| compound | functional | remark | formation energy per atom (ΔE_f) [eV atom⁻¹] |
|---|---|---|---|
| amorphous La52Si28Y20 oxide | ML-r2SCAN | a learned potential made the glass | -3.47 |
| amorphous Sb61Al32Ta7 oxide | ML-r2SCAN | a learned potential made the glass | -2.25 |
| non-crystalline Ge3Si24Te73 | ML-r2SCAN+D3 | a learned potential made the glass | 0.04 |
| non-crystalline Hf0.48Si0.33Ti0.09Y0.1OxNy (N/(N+O) = 0.31) | ML-r2SCAN | a learned potential made the glass | -2.50 |